Machine-learning estimates, not calculations

[ML-HSE06] wurtzite AlN, nearest-neighbor pair of a K_i interstitial and a Fe interstitial: pair binding energy at total charge +3 = -0.82 eV
[surrogate HSE06] zinc-blende CdTe, Hf on Cd's site next to P on Te's site: neutral complex dissociation energy = 2.33 eV
[estimated HSE06] zinc-blende SiGe, nearest-neighbour configuration of the Na-on-Ge substitution and substitutional Be on the Si site, an ordered alloy: binding energy of the pair in charge state 0 = 1.47 eV
[surrogate HSE06] ZrSiO4 (I41/amd), nearest-neighbour configuration of substitutional Cl on the O site and the Y_Si substitutional defect: fixed-charge binding energy for Cl_O(+1) + Y_Si(+2) → Cl_O–Y_Si(+3) = 0.79 eV
[ML-estimated HSE06] corundum (Al2O3), nearest-neighbour pair of interstitial N and a single Li interstitial: binding energy when E_F lies at the conduction band's bottom = 0.63 eV
[estimated r2SCAN] BN (F-43m), vacancy-assisted Cl on N sites (with V_N) in charge state -1, zinc-blende: kinetic barrier to long-range diffusion = 7.32 eV
[estimated HSE06] ZrO2 (P42/nmc), migration of interstitial chromium, tetragonal, charge +3: migration barrier = 2.01 eV
[ML-estimated HSE06] monoclinic HfO2, one Ba atom in place of a host Hf atom and substitutional Fe on the Hf site on neighbouring sites (remark: shallow levels aren't counted): transition level above valence band (-3/-4) = 3.97 eV